| Crystal | Functional | Remark | ΔVT [V] |
|---|---|---|---|
| amorphous SiO2/HfO2 with an oxide layer of 75% Yb and 25% Sr | ML-r2SCAN meta-GGA | a learned potential made the glass; this method failed a lab check; the HfO2 is largely crystalline | -0.528 |